Estimates from a network trained on simulations (not calculations).

ML-r2SCAN with HSE06 band edges run on CaO (Fm-3m), Li on Ca's site (remark: further charges may be stable) finished: transition level below conduction band (0/-1) = 4.65 eV
ML-r2SCAN with HSE06 band edges run on tetragonal Cs3ZnH5 (#140), Cu_i (remark: further charges may be stable) finished: transition level below conduction band (0/-1) = 0.56 eV
ML-HSE06 run on orthorhombic C4H24B2MgN4 (#18), V_Mg (remark: further charges may be stable) finished: transition level below conduction band (0/-1) = 4.68 eV
ML-HSE06 run on Si2SeO3 (Cm), Se vacancy (remark: further charges may be stable) finished: transition level below conduction band (0/-1) = 0.44 eV
ML-r2SCAN with HSE06 band edges run on ReO3-type scandium trifluoride, As_Sc (remark: further charges may be stable) finished: transition level below conduction band (0/-1) = 1.83 eV
ML-HSE06 run on orthorhombic ZrTiO4 (zirconium titanate) (#49), Ti_Zr (remark: further charges may be stable) finished: transition level below conduction band (0/-1) = 1.01 eV
ML-HSE06 run on orthorhombic Zn8B5N10I (#74), B_N (remark: further charges may be stable) finished: transition level below conduction band (0/-1) = 1.01 eV
ML-DD-RSH-CAM run on monoclinic BeAs2 (#15), N_As (remark: further charges may be stable) finished: transition level below conduction band (0/-1) = 0.26 eV